Machine-learning estimates, not calculations

Calculations on a tantalum phosphide (103) (I41md)/actinium dihydride (110) (Fm-3m) junction with ML-predicted r²SCAN+rVV10 yield a work of separation of 1.51 J/m².